Machine-learning estimates, not calculations

Compound	Theory	Remark	Work of separation [J/m²]
fcc Pd (100) deposited on hexagonal MgTe (101̄0)	estimated r2SCAN+rVV10	this method failed a lab check: work of separation	1.74
Im-3m Mo(100) on P4/mbm Ta3B2(100)	estimated r2SCAN+rVV10	-	6.39